β-In0.25Ga1.75O3/β-Al0.75In0.5Ga0.75O3 on β-Al0.25In0.25Ga1.5O3(−201) by an ML model of a dielectric-dependent hybrid + SOC (remark: this method failed a lab check) → hole barrier from the first layer into the second -0.14 eV
NaIrSe2(0001) surface [P-3m1] by ML-r2SCAN meta-GGA → surface energy 0.60 J/m2